Approximate values from a learned model (not calculations)

ML-r²SCAN+rVV10 predicts that the (110) surface plane of Ba3GaO (#221) has a surface energy of 0.57 J m-2.
ML-r2SCAN gives the (101) surface of Nb5Cu4P4 (I4/m) a surface energy of 1.99 J m-2.